Predictions of a model fitted to DFT:

Q: What does ML-r2SCAN with HSE06 band edges give for interstitial H (H_i) in Sr4Ta2O9 [P63/m] (at the defect's most favorable μ limit) (remark: further charges may be stable)?
A: The E_form (EF at midgap) is 0.84 eV.

Task: estimate the ML model of the study of a defect (r2SCAN+rVV10, against HSE06's band edges) result for a Zr dopant on a Bi site (ZrBi) in Cs4MgBi2 [Pbca] (remark: further charges may be stable).
Answer: defect formation energy for a midgap Fermi level, minimized over the allowed atomic chemical potentials 2.59 eV

Task: estimate the ML-r2SCAN+rVV10 with HSE06 band edges result for F on Se's site in MgZnSe2 [I-42d] (in the growth that favours it most) (remark: further charges may be stable).
Answer: E_form (EF at midgap) 1.40 eV

Task: estimate the ML-r2SCAN with HSE06 band edges result for a Ge dopant on a Bi site (GeBi) in SrBiO2Br [Cmcm] (at the defect's most favorable μ limit) (remark: further charges may be stable).
Answer: E_form (EF at midgap) 1.31 eV

Task: estimate the ML-r2SCAN+rVV10 with HSE06 band edges result for interstitial Li (Li_i) in Hf2ZrS6 [C2/m] (at the defect's most favorable μ limit) (remark: further charges may be stable).
Answer: E_form (EF at midgap) -0.78 eV

Q: What does an ML model of the study of a defect (r2SCAN, against HSE06's band edges) give for interstitial H in MgAl2GeN4 [I-42m] (remark: further charges may be stable)?
A: The defect formation energy for a midgap Fermi level, minimized over the allowed atomic chemical potentials is 1.59 eV.

Q: What does an ML model of the study of a defect (r2SCAN+rVV10, against HSE06's band edges) give for interstitial Mn (Mn_i) in CoAsTe [P213] (remark: further charges may be stable)?
A: The defect formation energy for a midgap Fermi level, minimized over the allowed atomic chemical potentials is 2.44 eV.

Q: What does an ML model of the study of a defect (r2SCAN, against HSE06's band edges, with one trapped carrier's self-interaction removed) give for interstitial Fr (Fr_i) in SiO2 [Ia-3] (remark: further charges may be stable)?
A: The defect formation energy for a midgap Fermi level, minimized over the allowed atomic chemical potentials is 1.37 eV.

Q: What does ML-r2SCAN with HSE06 band edges give for interstitial H in Al8Ti3N12 [Cm] (in the growth that favours it most) (remark: further charges may be stable)?
A: The E_form (EF at midgap) is 0.23 eV.

Task: estimate the ML model of the study of a defect (r2SCAN, against HSE06's band edges, with one trapped carrier's self-interaction removed) result for a Nb dopant on a W site (NbW) in LaInW2O8 [I-4] (remark: further charges may be stable).
Answer: defect formation energy for a midgap Fermi level, minimized over the allowed atomic chemical potentials 0.34 eV

Task: estimate the ML-r2SCAN+rVV10 with HSE06 band edges result for a Mg dopant on a La site (MgLa) in La3CuGeSe7 [P63] (at the defect's most favorable μ limit) (remark: further charges may be stable).
Answer: E_form (EF at midgap) 0.85 eV

Task: estimate the ML-r2SCAN with HSE06 band edges result for interstitial O (O_i) in Pb3SiO8 [P3221] (at the defect's most favorable μ limit) (remark: further charges may be stable).
Answer: E_form (EF at midgap) 1.72 eV

Task: estimate the ML-r2SCAN with HSE06 band edges result for interstitial O (O_i) in SrCr2O4 [P21/c] (at the defect's most favorable μ limit) (remark: further charges may be stable).
Answer: E_form (EF at midgap) 1.82 eV

Task: estimate the ML model of the study of a defect (r2SCAN, against HSE06's band edges) result for interstitial Au (Au_i) in BaBeO2 [R-3c] (remark: further charges may be stable).
Answer: defect formation energy for a midgap Fermi level, minimized over the allowed atomic chemical potentials 2.83 eV

Q: What does ML-r2SCAN with HSE06 band edges give for a vanadium dopant on a Li site in Li2CN2 [I4/mmm] (at the defect's most favorable μ limit) (remark: further charges may be stable)?
A: The E_form (EF at midgap) is 3.82 eV.

Q: What does an ML model of the study of a defect (r2SCAN, against HSE06's band edges) give for Zn at a substitutional site (ZnGe) in Ge [Fd-3m] (remark: further charges may be stable)?
A: The defect formation energy for a midgap Fermi level, minimized over the allowed atomic chemical potentials is 0.84 eV.